Formula & Space group & System & Functional & Remark & Result \\
\hline
TiBeB2 (titanium beryllium boride) & I41md & - & ML-GGA-PBEsol & - & shear modulus 212 GPa \\
Mg2Si2C2O3 & P-3m1 & - & ML-HSE06 hybrid DFT & - & predicted band gap 3.26 eV \\
Aea2 Si2CN4(100) with a Fd-3m LiZn(100) overlayer & - & - & ML-r²SCAN+rVV10 with HSE06 band edges & this method failed a lab check & electron barrier 2.53 eV \\
I-42d CdGeAs2(110) with a P63/mmc Zr(10-10) overlayer & - & - & ML-r²SCAN+rVV10 with HSE06 band edges & this method failed a lab check & electron barrier -0.02 eV \\
Fm-3m Co2FeAl(111) on P63mc AlN(0001)A, fit 2 & - & - & ML-r²SCAN+rVV10 with HSE06 band edges & this method failed a lab check & electron barrier 2.96 eV \\
ThCaAsN & Pmmn & neutral N vacancy, N-rich & ML-r2SCAN meta-GGA & - & defect formation energy 3.85 eV \\
Na7O2(PO4) & P21 & - & ML-r2SCAN meta-GGA & without LO-TO splitting & top optical phonon 996 cm⁻¹ \\
BaYCuO3 (barium yttrium copper oxide) & P2/c & neutral vacant copper site (VCu), at the Cu-rich extreme & ML-r2SCAN meta-GGA & - & defect formation energy 1.46 eV \\
Mg6GaN5 & P63/mcm & interstitial N & ML-HSE06 hybrid DFT & further charges may be stable & transition level above valence band (+1/0) 1.53 eV \\
aluminum nitride & P63mc & aluminum-site chromium (CrAl) & an ML model of the study of a defect (r²SCAN, against HSE06's band edges, with one trapped carrier's self-interaction removed) & further charges may be stable & defect's formation energy in mid-gap, under the growth that favours it 1.59 eV \\
Sr-Y-Ga-Co compound Sr15Y6Ga6Co10 & P321 & - & ML-r2SCAN meta-GGA & - & predicted band gap 0.00 eV \\
a-In–Te (7 at.% In and 93 at.% Te) & - & - & ML-r²SCAN+rVV10 & a learned potential made the glass & density 5.79 g/cm³ \\
YB2 in contact with AlN(000-1) & - & - & ML-r²SCAN with HSE06 band edges & this method failed a lab check & electron barrier 1.20 eV \\
KNaMg2H2F4 & Cmmm & - & ML-r²SCAN+rVV10 & - & bulk modulus 64 GPa \\
Hf-Ta-Mo compound HfTa2Mo3 & P4/mmm & - & ML-r2SCAN meta-GGA & - & bulk modulus 206 GPa \\
interface between Pd(111) and ZrC(001) & - & - & ML-r²SCAN+rVV10 & this method failed a lab check & work of separation 3.24 J/m² \\
Cu(BrO3)2(100) & P21/m & from the bulk band edges & ML-HSE06 hybrid DFT & - & ionization potential 8.72 eV \\
Na12Ca3Al2Cu3As9 & P-1 & Cu migration by the interstitial mechanism, charge: 2, path: the easiest & ML-HSE06 on a learned potential's paths & - & migration barrier 0.47 eV \\
Li3Ni4As4 (lithium nickel arsenide) & Pmmm & - & ML-r2SCAN meta-GGA & - & predicted band gap 0.00 eV \\
Nd-Th-Pt compound Nd2ThPt2 & C2/m & - & ML-r2SCAN meta-GGA & - & shear modulus 21.4 GPa \\
Ca4MgO5 (calcium magnesium oxide) & C2/m & (20-1) slab & ML-r2SCAN meta-GGA & - & ionization potential 4.39 eV \\
IrPt3Zn4 & P4/mmm & (111) surface & ML-r2SCAN meta-GGA & - & work function 4.86 eV \\
amorphous ZrO1.22N0.52/InAlAs2 interface & - & - & ML-r²SCAN with hybrid band edges & a learned potential made the glass; this method failed a lab check & electron barrier 0.76 eV \\
CsAl(HgH2)4 & P4/n & - & ML-r²SCAN+rVV10 & without LO-TO splitting & top optical phonon 2153 cm⁻¹ \\